Li2O7Sn3 [P2_1/m] was studied in ML-r2SCAN shifted to the HSE06 gap, where its direct-transition absorption coefficient α(589 nm) equals 0.0 per μm.